These calculated values have been blurred a little, so none is exact

approximate HSE06 run on monoclinic HfO2, 1NN complex of the Y_Hf substitutional defect with W at a site normally held by Hf finished: (-1/-2) level measured from the valence band maximum = 5.17 eV
approximate HSE06 run on zinc-blende SiGe in F-43m, Si vacancy next to the P-on-Ge substitution, an ordered alloy finished: energy of the -1/-2 transition above the valence band top = 0.79 eV
approximate HSE06 run on hexagonal GaN, Al atom occupying a Ga site next to a V_N vacancy finished: +1/0 charge-state transition energy above the VBM = 2.85 eV
approximate HSE06 run on 4H-SiC in P63mc, C-on-Si substitution next to H at an interstitial site finished: energy of the +1/0 transition above the valence band top = 1.7 eV